ML-r2SCAN+rVV10 shifted to the HSE06 gap predicts that C2H2ClN3 (Pca21) has a direct absorption coefficient at 589 nm of 0.0 per μm.